72.4Ga$_{2}$O$_{3}$·27.6ZnO glass by ML-r2SCAN+rVV10 (remark: a learned potential made the glass) -> formation energy per atom (E$_{form}$) -1.94 eV atom⁻¹
amorphous Te46Nb27Ti16La11 oxide by ML-r2SCAN+rVV10 (remark: a learned potential made the glass) -> formation energy per atom (E$_{form}$) -2.25 eV atom⁻¹
amorphous Sn78Mg12Ga10 oxide by ML-r2SCAN+rVV10 (remark: a learned potential made the glass) -> formation energy per atom (E$_{form}$) -1.87 eV atom⁻¹
amorphous Si39Ti26Sr18B17 oxide by ML-r2SCAN+rVV10 (remark: a learned potential made the glass) -> formation energy per atom (E$_{form}$) -3.07 eV atom⁻¹
76SiO$_{2}$·19.8BaO·4.2Nb$_{2}$O$_{5}$ glass by ML-r2SCAN+rVV10 (remark: a learned potential made the glass) -> formation energy per atom (E$_{form}$) -3.05 eV atom⁻¹
amorphous Sn47Zn33Mg20 oxide by ML-r2SCAN+rVV10 (remark: a learned potential made the glass) -> formation energy per atom (E$_{form}$) -1.90 eV atom⁻¹
amorphous Hf52Zr26Al22 oxynitride with 29% N by ML-r2SCAN+rVV10 (remark: a learned potential made the glass) -> formation energy per atom (E$_{form}$) -2.99 eV atom⁻¹
B$_{79}$C$_{5}$H$_{16}$ glass (at.%, ρ = 1.928 g/cm³) by ML-r2SCAN+rVV10 (remark: a learned potential made the glass) -> formation energy per atom (E$_{form}$) 0.18 eV atom⁻¹